ML estimates for possibly hypothetical materials

cubic Cs$_{2}$LiMoBr$_{6}$ (Fm$\bar{3}$m) was studied in ML-r2SCAN+U, where its mean electron mass equals 1.0 m_e. rhombohedral Mg$_{10}$ZnO$_{10}$(OH)F (R$\bar{3}$m) was studied in ML-r2SCAN+rVV10, without spin-orbit coupling, over all directions, where its mean electron mass equals 0.5 m_e. orthorhombic Bi$_{2}$As$_{3}$P$_{3}$O$_{18}$ (C222$_{1}$) was studied in ML-r2SCAN meta-GGA, where its mean electron mass equals 1.5 m_e. Within ML-r2SCAN+rVV10, triclinic C$_{18}$H$_{16}$MnN$_{5}$O$_{4}$ (P$\bar{1}$) is found to have a mean electron mass of 12 m_e.